Estimates for ideal, clean interfaces

At the estimated r²SCAN+rVV10 level, a tetragonal ZrS (001)/tetragonal BaWO₄ (001) junction (remark: this method failed a lab check: work of separation) shows a W_sep of 0.6 J/m². At the estimated r²SCAN+rVV10 level, Fm-3m ThSe(100) on Fm-3m RbF(100) (remark: this method failed a lab check: work of separation) shows a W_sep of 0.4 J/m². At the estimated r²SCAN+rVV10 level, a cubic YSb (100)/cubic Na₂S (110) junction (remark: this method failed a lab check: work of separation) shows a W_sep of 0.8 J/m². According to estimated r²SCAN+rVV10, a cubic PtSn₂ (111)/hexagonal ZrNi₃ (0001) junction has a W_sep of 2.4 J/m². According to estimated r²SCAN+rVV10, the Zr-terminated orthorhombic perovskite-type SrZrO₃ (010)/Ir (111) interface (remark: this method failed a lab check: a work of adhesion's change between two substrates) has a W_sep of 1.6 J/m². According to estimated r²SCAN+rVV10, a cubic ZrRh₃ (111)/hexagonal perovskite Ba₅Nb₄O₁₅ (0001) junction (remark: this method failed a lab check: work of separation) has a W_sep of 1.5 J/m². According to estimated r²SCAN+rVV10, a body-centered cubic Mo (111)/hexagonal Sc₅Ge₃ (101̄0) junction has a W_sep of 3.6 J/m². At the estimated r²SCAN+rVV10 level, a tetragonal CdZnTe₂ (100) [zincblende (110)]/cubic Ge (110) junction shows a W_sep of 1 J/m².